Surrogate-model predictions

MoGe$_2$(100)/Nb$_{21}$S$_8$(100) interface; ML-estimated r2SCAN+rVV10; separation work: 3.1 J/m²
P-62m Pt2Ge(10-11) on P63/mmc V2AlC(0001); ML-estimated r2SCAN+rVV10; separation work: 4.7 J/m²
SrPd$_5$(0001)/Ta$_2$AlC(0001) interface; ML-estimated r2SCAN+rVV10; separation work: 5.6 J/m²
PbSe(100)/Li$_3$TaO$_4$(001) interface; ML-estimated r2SCAN+rVV10; separation work: 0.6 J/m²
NbGe$_2$(0001)/cubic GeTe(111) interface; ML-estimated r2SCAN+rVV10 (remark: this method failed a lab check: work of separation); separation work: 1.4 J/m²
Ir$_2$Si(010)/Y$_2$BiO$_2$(001) interface; ML-estimated r2SCAN+rVV10; separation work: 3.3 J/m²
Pbcn W2C(010) on P4/mmm FeNi(001); ML-estimated r2SCAN+rVV10; separation work: 5.1 J/m²
Cd(0001) on VC(001) (rock salt structure); ML-estimated r2SCAN+rVV10 (remark: this method has passed no lab check, and failed one on pairs that react); ideal work of separation (W$_{sep}$): 1 J/m²